ML estimates (not simulated directly)

Ca18ZnIn3Ga2 (No. 67) was studied in ML-DFT-r2SCAN, where its reflectance (650 nm) equals 64.6 %.